These calculated values have been blurred a little, so none is exact

{"compound": "HfO2", "space_group": "Pca21", "system": "Si substituting for Hf", "method": "approximate HSE06", "-1/-2 level relative to the VBM [eV]": 5.06}
{"compound": "α-Al2O3", "space_group": "R-3c", "system": "C_Al-O_i pair", "method": "approximate HSE06", "remark": "some electrons of C_Al–O_i(-5) may be the host's own; C_Al–O_i(-5) may not be converged; C_Al–O_i(-7) is lower with its parts further apart; the host may rearrange around C_Al–O_i(-7); some electrons of C_Al–O_i(-7) may be the host's own; C_Al–O_i(-7) may not be converged", "-5/-7 thermodynamic level (from VBM) [eV]": 8.09}
{"compound": "Hf0.5Zr0.5O2 in hafnia's polar orthorhombic form, with Hf and Zr in alternate (001) planes", "system": "Ta substituting for Hf immediately neighbouring a vacancy on the Zr sublattice", "method": "approximate HSE06", "remark": "some electrons of Ta_Hf–v_Zr(-7) may be the host's own; Ta_Hf–v_Zr(-7) may not be converged; Ta_Hf–v_Zr can rearrange into a lower defect", "-4/-7 charge-state transition energy above the VBM [eV]": 5.3}
{"compound": "wurtzite GaN", "space_group": "P63mc", "system": "Mg at a site normally held by Ga with one Sc atom in place of a host Ga atom as its nearest neighbour", "method": "approximate HSE06", "transition level for 0/-1 relative to the VBM [eV]": 0.42}
{"compound": "monoclinic ZrO2", "system": "Ge-on-Zr substitution next to Y occupying one Zr site", "method": "approximate HSE06", "remark": "the host may rearrange around Ge_Zr–Y_Zr(+1)", "ε(+1/0) − E_V [eV]": 0.41}
{"compound": "2H-AlN", "system": "O on N's site next to Si on Al's site", "method": "approximate HSE06", "ε(0/-1) referenced to the valence band edge [eV]": 6.06}
{"compound": "diamond cubic Si", "space_group": "Fd-3m", "system": "nearest-neighbour configuration of substitutional Zn on the Si site and a single B atom replacing Si", "method": "approximate HSE06", "remark": "at or just beyond a band edge in HSE06", "ε(-2/-3) above the valence band maximum [eV]": 1.25}